{"formula": "orthorhombic Th3BP", "sg": "Cmcm", "xc": "ML-r2SCAN meta-GGA", "bare intraband plasma frequency ħω_p [eV]": 2.9}
{"formula": "tetragonal ScWRhIr", "sg": "P4mm", "xc": "ML-r2SCAN meta-GGA", "bare intraband plasma frequency ħω_p [eV]": 5.6}
{"formula": "cubic La3Pd3Te4", "sg": "I-43d", "xc": "ML-r2SCAN+rVV10", "bare intraband plasma frequency ħω_p [eV]": 1.4}
{"formula": "tetragonal LaNi4In6", "sg": "I-42m", "xc": "ML-r2SCAN meta-GGA", "bare intraband plasma frequency ħω_p [eV]": 2.2}